1. Y2Ir3Cu in I-4m2: ML-DFT-r2SCAN shear modulus 52 GPa
2. B4As3N in Pmn21: ML-DFT-r2SCAN shear modulus 146 GPa